Estimated by a model fitted to DFT

Task: estimate the surrogate r2SCAN+rVV10 result for Fd-3m ZrW2(100) on Fm-3m ZrB12(100).
Answer: work of separation 6.13 J/m²

Q: What does surrogate r2SCAN+rVV10 give for R-3m RbSmS2(11-20) on Fm-3m RbF(100)?
A: The work of separation is 0.45 J/m².

Task: estimate the surrogate r2SCAN+rVV10 result for ThNi2(10-11) on a Sr3BiN(100) substrate (remark: this method failed a lab check: work of separation).
Answer: work of separation 1.41 J/m²

Q: What does surrogate r2SCAN+rVV10 give for molybdenum(100) on a Ti3B4(001) substrate?
A: The work of separation is 6.46 J/m².

Task: estimate the surrogate r2SCAN+rVV10 result for Pm-3m LaPd3(100) on Im-3m Na(100).
Answer: work of separation 1.75 J/m²

Task: estimate the surrogate r2SCAN+rVV10 result for hafnium triselenide (101) on a Rb2PtC2(10-10) substrate.
Answer: work of separation 0.37 J/m²

Q: What does surrogate r2SCAN+rVV10 give for P63/mmc Ru(0001) on P21/m ZrTe3(001)?
A: The work of separation is 1.88 J/m².

Q: What does surrogate r2SCAN+rVV10 give for 1T'-MoTe2(001) on a cubic zirconia(111) substrate (remark: this method failed a lab check: work of separation)?
A: The work of separation is 0.43 J/m².

Q: What does surrogate r2SCAN+rVV10 give for protactinium(101) on a zinc fluoride (100) substrate (remark: this method failed a lab check: work of separation)?
A: The work of separation is 2.93 J/m².

Task: estimate the surrogate r2SCAN+rVV10 result for HoTl(110) on a rhombohedral alumina(01-12) substrate (remark: this method failed a lab check: work of separation).
Answer: work of separation 1.45 J/m²

Task: estimate the surrogate r2SCAN+rVV10 result for scandium arsenide (100) on a sodium iodide (110) substrate (remark: this method failed a lab check: work of separation).
Answer: work of separation 0.35 J/m²

Task: estimate the surrogate r2SCAN+rVV10 result for Nb5B6(010) on a Nb3B2(110) substrate.
Answer: work of separation 4.7 J/m²

Q: What does surrogate r2SCAN+rVV10 give for Fm-3m Ac(110) on P63/mmc Re(10-11)?
A: The work of separation is 2.83 J/m².

Q: What does surrogate r2SCAN+rVV10 give for nickel germanide (101) on a thallium bismuth sulfide (0001) substrate (remark: this method failed a lab check: work of separation)?
A: The work of separation is 0.63 J/m².

Q: What does surrogate r2SCAN+rVV10 give for Pd-terminated delafossite-structured PdCoO2(0001) with a rhodium(111) overlayer (remark: this method has passed no lab check, and failed one on pairs that react)?
A: The work of separation is 4.67 J/m².

Q: What does surrogate r2SCAN+rVV10 give for aluminum diboride (0001) on a dihafnium silicide (101) substrate?
A: The work of separation is 3.79 J/m².

Q: What does surrogate r2SCAN+rVV10 give for R-3m Ba3As2O8(0001) on R-3 CaPtF6(01-12)?
A: The work of separation is 0.35 J/m².

Task: estimate the surrogate r2SCAN+rVV10 result for strontium oxide (100) on a potassium auride oxide (100) substrate.
Answer: work of separation 0.36 J/m²

Q: What does surrogate r2SCAN+rVV10 give for zirconium digermanide (010) on a hexagonal gallium nitride (11-20) substrate (remark: this method failed a lab check: work of separation)?
A: The work of separation is 2.81 J/m².

Q: What does surrogate r2SCAN+rVV10 give for Al-terminated γ-LiAlO2-structured lithium aluminate (101) with a CuZn(110) overlayer (remark: this method failed a lab check: a work of adhesion's change between two substrates)?
A: The work of separation is 1.26 J/m².

Task: estimate the surrogate r2SCAN+rVV10 result for P63/mmc Nb4AlC3(0001) on R-3 MgPdF6(11-20) (remark: this method failed a lab check: work of separation).
Answer: work of separation 5.22 J/m²

Task: estimate the surrogate r2SCAN+rVV10 result for SrSn(111) on a Pm(0001) substrate.
Answer: work of separation 1.51 J/m²

Q: What does surrogate r2SCAN+rVV10 give for Cmcm NbB(010) on R-3m RbPrSe2(10-14) (remark: this method failed a lab check: work of separation)?
A: The work of separation is 1.49 J/m².

Task: estimate the surrogate r2SCAN+rVV10 result for ditantalum boride (101) on a diyttrium carbide (0001) substrate.
Answer: work of separation 2.68 J/m²